A fitted model's guesses for possibly hypothetical materials.

formula	space group	system	theory	remark	result
cubic indium metal	Fd-3m	dilute Si impurity	ML-r²SCAN	-	ΔH_sol (elemental solute reference) 1.1 eV
orthorhombic polonium(IV) oxide(001) surface	Pbca	-	ML-r²SCAN	-	valence band maximum below the vacuum level 5.9 eV
hexagonal Ga2Ti3Si2O13	P-6m2	-	ML-r²SCAN	-	E_f -2.8 eV per atom
CaO(001) with a Mg(0001) overlayer	-	-	ML-r²SCAN+rVV10	this method failed a lab check	separation work 0.5 J/m²
amorphous ErGaO3 on Si	-	-	ML-r²SCAN with hybrid band edges	a learned potential made the glass; this method failed a lab check; 4f levels left out	conduction-band offset ΔE_c (barrier for electrons) 0.7 eV
Zn dissolved in Mo at 550 K	-	-	ML-r²SCAN	-	GB segregation free energy -0.6 eV
Cd dissolved in Al at 800 K	-	-	ML-r²SCAN	-	GB segregation free energy -0.4 eV
amorphous antimony-phosphorus-tellurium (18 at.% Sb, 28 at.% P and 54 at.% Te)	-	-	ML-r²SCAN with HSE06's shift	a learned potential made the glass; this method failed a lab check	predicted E_g (Tauc) 0.6 eV
rhombohedral Y8As3NSe4(10-14) surface	R-3m	-	an ML model of the study of adsorption in HSE06 (starting from r²SCAN's structures)	-	OH adsorption energy (HSE06) -1.5 eV
ZnIn2SnN4	I-42m	-	ML-HSE06 with spin-orbit coupling where it matters, averaged at 300 K, over all directions	-	HSE06 mean hole effective mass m_h* 1.0 m₀
monoclinic AgInTeSe	Cc	Sr dopant on an Ag site (Sr_{Ag})	ML-HSE06	further charges may be stable	(+/0) defect level above the top of the valence band 0.9 eV
P41212 TeO2(110) on P42/nmc ZrO2(001)	-	-	ML-r²SCAN+rVV10 with HSE06 band edges	-	band offset VBM(TeO2) − VBM(ZrO2) 1.5 eV